{"formula": "film of Tc(10-10) [P63/mmc] on HfO2(101) [P42/nmc]", "xc": "ML-r²SCAN+rVV10", "remark": "this method failed a lab check", "work of separation W_sep [J/m^2]": 1.80}
{"formula": "In2CuSe4", "sg": "#121", "case": "neutral selenium vacancy, in the selenium-rich limit", "xc": "ML-r²SCAN", "E_form [eV]": 1.28}
{"formula": "VMnMg6O8", "sg": "#225", "xc": "ML-HSE06, on the structure from r²SCAN+rVV10", "high-frequency dielectric constant": 3.42}
{"formula": "CoCs2S2", "sg": "#72", "xc": "ML-r²SCAN+rVV10", "remark": "without LO-TO splitting", "maximum zone-center phonon frequency (no LO-TO splitting) [1/cm]": 305}
{"formula": "junction between Al0.1875Ga0.8125As0.1875P0.8125 and AlGaSb (Al content 75%) on InP(001)", "xc": "ML-HSE06 + SOC", "remark": "this method failed a lab check", "valence band lineup (Al0.1875Ga0.8125As0.1875P0.8125 measured from Al0.75Ga0.25Sb) [eV]": -0.62}
{"formula": "junction between β-AlLuO3 and β-(Al0.25Ga0.75)2O3 on β-Ga2O3(010)", "xc": "an ML model of a dielectric-dependent hybrid + SOC", "remark": "this method failed a lab check", "conduction band lineup (β-Al0.5Ga1.5O3 measured from β-AlLuO3) [eV]": -1.67}
{"formula": "amorphous B58Al42 oxynitride with 11% N", "xc": "ML-r²SCAN+rVV10", "remark": "a learned potential made the glass", "modulus of elasticity [GPa]": 86}
{"formula": "IrSe2F", "sg": "#12", "case": "(201) facet", "xc": "ML-r²SCAN", "ionization potential [eV]": 5.93}
{"formula": "junction between PbTiO3 and LaScO3 on PrScO3(001)", "xc": "an ML model of a dielectric-dependent hybrid + SOC", "remark": "this method failed a lab check", "valence band lineup (PbTiO3 measured from LaScO3) [eV]": 1.12}
{"formula": "Nb2Sr2O7", "sg": "#46", "case": "oxygen vacancy, at the defect's most favorable μ limit", "xc": "ML-r²SCAN with HSE06 band edges", "remark": "further charges may be stable", "energy of defect formation with the Fermi level at the gap centre [eV]": -1.99}
{"formula": "SnNi2", "sg": "#62", "case": "Sn–Ni antisite pair, charge: 0", "xc": "ML-r²SCAN", "E_f (close antisite pair) [eV]": 2.01}
{"formula": "AgAc6S5", "sg": "#123", "case": "(112) facet", "xc": "ML-r²SCAN+rVV10", "surface formation energy [J/m^2]": 0.82}
{"formula": "amorphous Hf87S13 oxide", "xc": "ML-r²SCAN+rVV10", "remark": "a learned potential made the glass", "modulus of elasticity [GPa]": 131}
{"formula": "RuPdPtO6", "sg": "P-31c", "xc": "ML-HSE", "estimated bandgap energy [eV]": 0.35}
{"formula": "amorphous Al14Ge6Se80 (at.%)", "xc": "ML-r²SCAN+D3", "remark": "a learned potential made the glass", "formation energy E_f [eV atom⁻¹]": -0.23}
{"formula": "BaSrGa2Se5", "sg": "P-1", "case": "(001) surface, from the bulk band edges", "xc": "ML-HSE", "ionization potential [eV]": 4.90}
{"formula": "SrRuO3(010) [Pnma] on In6WO12(0001) [R-3]", "xc": "ML-r²SCAN+rVV10 with HSE06 band edges", "remark": "this method failed a lab check", "electron barrier height [eV]": 0.48}
{"formula": "amorphous Al0.97Sc0.03O1.13N0.25", "xc": "ML-r²SCAN", "remark": "a learned potential made the glass", "estimated band gap (tail states included) [eV]": 3.28}
{"formula": "EuKPSe4", "sg": "#62", "xc": "ML-r²SCAN+rVV10", "electron effective mass m* [m_e]": 0.79}
{"formula": "Fd-3m SrPd2(100) on Pnma LaBO3(011)", "xc": "ML-r²SCAN+rVV10", "remark": "this method failed a lab check", "work of separation W_sep [J/m^2]": 1.27}
{"formula": "Pd(001) on YOF(0001) (rhombohedral oxyfluoride structure)", "xc": "ML-r²SCAN+rVV10 with HSE06 band edges", "electron barrier height [eV]": 3.67}
{"formula": "junction between In0.0625Ga0.9375As0.875P0.125 and ZnMgSe (Zn content 62.5%) on GaAs(110)", "xc": "ML-HSE06 + SOC", "remark": "this method failed a lab check", "valence band lineup (In0.0625Ga0.9375As0.875P0.125 measured from Zn0.625Mg0.375Se) [eV]": 1.21}
{"formula": "CdNa4P2", "sg": "#166", "xc": "ML-r²SCAN+rVV10", "hole eff. mass [m_e]": 1.53}
{"formula": "CoBiGeO4", "sg": "#91", "xc": "ML-r²SCAN+U", "hole eff. mass [m_e]": 3.8}